Crystal; Symmetry; Theory; Remark; Estimated bandgap [eV]
GaCr₃La₂; P6/mmm, #191; ML-r²SCAN; -; 0.00
NdCoP3; I-42d; ML-r²SCAN; 4f levels left out; 0.00